Values estimated by a neural network (not first-principles results)

According to ML-r2SCAN+rVV10, glassy (Y2O3)0.538(TiO2)0.246(SiO2)0.215 (remark: a learned potential made the glass) has a Young's modulus of 111 GPa.
At the ML-r2SCAN+rVV10 level, glassy Si0.79Al0.21O0.453N0.962 (remark: a learned potential made the glass) shows a Young's modulus of 204 GPa.